Neural-network predictions for real and hypothetical materials (not calculations)

ML-DFT-r2SCAN gives the (100) surface of Cu3SbTe4 (I-42m) a surface energy σ of 0.31 J m-2. ML-DFT-r2SCAN predicts that a (112) slab of Zr4TaC5 (No. 139) has a surface energy σ of 2.07 J m-2. ML-DFT-r2SCAN predicts that a (100) slab of In7GeS (No. 139) has a surface energy σ of 0.33 J m-2. ML-DFT-r2SCAN gives the (001) surface of Ta2MnFeC3 (Cm) a surface energy σ of 1.80 J m-2. ML-DFT-r2SCAN gives the (111) surface of Ba3YH8 (Pm-3m) a surface energy σ of 0.44 J m-2. ML-DFT-r2SCAN gives a (11-20) slab of GeAs (No. 160) a surface energy σ of 1.03 J m-2. ML-DFT-r2SCAN predicts that a (221) slab of ZnTi2Co2 (No. 127) has a surface energy σ of 2.07 J m-2. ML-r2SCAN+rVV10 predicts that the (42-1) surface of Ca3PdGe3 (C2/m) has a surface energy σ of 0.99 J m-2. ML-DFT-r2SCAN predicts that a (001) slab of BaCaSi (No. 62) has a surface energy σ of 0.60 J m-2. ML-DFT-r2SCAN gives a (11-22) slab of Zr5Rh3 (No. 193) a surface energy σ of 1.76 J m-2. ML-DFT-r2SCAN gives a (100) slab of ordered Na0.5Li0.5F (No. 62) a surface energy σ of 0.54 J m-2. ML-vdW-DF3-opt2 predicts that a (0001) slab of SnS2 (No. 164) has a surface energy σ of 0.12 J m-2. ML-r2SCAN+rVV10 gives a (131) slab of Be2ZnCdHgSe5 (No. 15) a surface energy σ of 0.46 J m-2. ML-DFT-r2SCAN gives the (001) surface of Ti2Fe4Si2W3 (Cmmm) a surface energy σ of 2.78 J m-2. ML-DFT-r2SCAN gives a (100) slab of Nd2Ge2O7 (No. 227) a surface energy σ of 1.50 J m-2. ML-DFT-r2SCAN predicts that a (0001) slab of Au2Al2Sn (No. 194) has a surface energy σ of 0.91 J m-2.